Neural-network predictions for materials that may not exist (not first-principles results):

compound  symmetry  case  method  E_vac − E_VBM [eV]
La2Mg2Al2W3O17  C2/c, No. 15  (101)-oriented surface, from the bulk band edges  ML-DFT-HSE06  8.2